{"compound": "amorphous Si0.9B0.1O1.95 on Si", "method": "ML-r2SCAN with hybrid band edges", "remark": "a learned potential made the glass; this method failed a lab check", "electron barrier [eV]": 3.24}